Output of a DFT surrogate for possibly hypothetical materials (not first-principles results)

We ran ML-DFT-r2SCAN on TiCrMo6 (P4/mmm) and found that its longitudinal speed of sound is 6.40 km s⁻¹.